# Surrogate-model predictions for real and hypothetical materials (not first-principles results)

According to ML-r2SCAN, Zn7Ta2O12 (space group C2/c) has an effective mass of electrons of 0.4 m_0.
According to ML-r2SCAN+rVV10 with HSE06 band edges, Zn on Sr's site in SrZnSe2 (space group I-42d) (remark: further charges may be stable) has a (+/0) charge transition level above the VBM of 0.2 eV.
According to ML-r2SCAN, Mo solute in Ir at 450 K has a free energy change per solute atom on segregation from the bulk to grain boundaries of -0.2 eV.
According to ML-HSE06+D3, SiC$_3$As$_4$O$_{12}$N$_8$H$_{20}$ (space group P1, no. 1) has a formation enthalpy of -0.8 eV atom⁻¹.
At the ML-r2SCAN level, amorphous Si$_{30}$Y$_{5.4}$Al$_{3.5}$O$_{36.7}$N$_{24.4}$ (remark: a learned potential made the glass) shows a ΔE$_f$ of -2.2 eV atom⁻¹.
According to ML-r2SCAN+rVV10, amorphous Si27Ge26Al14Se33 (remark: a learned potential made the glass) has an energy of formation of -0.3 eV atom⁻¹.
At the ML-HSE06 level, the (100) surface of Be2Sn2As3Sb (space group C2) (from the bulk band edges) shows an ionization energy of 5.0 eV.
At the ML-r2SCAN level, AgIn$_5$Mg$_4$ (space group P4/mmm, no. 123) shows an ω$_p$ of 8.1 eV.
According to ML-r2SCAN, RbSH·H$_2$O (space group Cmc2$_1$, no. 36) (at 300 K) has a monoisotopic lattice thermal conductivity of 1.0 W/mK.
According to an ML model of a dielectric-dependent hybrid with spin–orbit coupling, β-Al0.75Ga1.25O3/β-Al1.25In0.25Ga0.5O3 on β-Al0.25Ga1.75O3(010) (remark: this method failed a lab check) has a band offset CBM(β-Al$_{1.25}$In$_{0.25}$Ga$_{0.5}$O$_3$) − CBM(β-Al$_{0.75}$Ga$_{1.25}$O$_3$) of -0.1 eV.
According to ML-r2SCAN, the (10$\bar{1}$0) Ga$_6$Se$_{14}$W$_4$ surface (space group R3m, no. 160) has a surface energy per unit area of 0.9 J/m^2.
At the ML-r2SCAN+rVV10 level, LaPt2ZnBi2 (space group P-4m2) shows a bulk elastic modulus of 98 GPa.
According to ML-r2SCAN, O$_7$P$_2$PbPd (space group Pnma, no. 62) has a shear modulus of 26 GPa.
At the ML-HSE06 with spin–orbit coupling level, the Ga$_{0.875}$In$_{0.125}$Sb/Ga$_{0.125}$In$_{0.875}$P heterojunction, pseudomorphic on GaSb(001) (remark: this method failed a lab check) shows a band offset VBM(In$_{0.125}$Ga$_{0.875}$Sb) − VBM(In$_{0.875}$Ga$_{0.125}$P) of 0.8 eV.
At the ML-r2SCAN level, a V$_3$Ba/a-Al$_2$O$_3$ stack, with 7 interfacial O atoms per nm² (remark: a learned potential made the glass) shows a rigid work of separation of 1.9 J/m^2.
According to ML-r2SCAN, the RhSn/AlGaAs$_2$(001) interface has a specific interfacial energy of 0.9 J/m^2.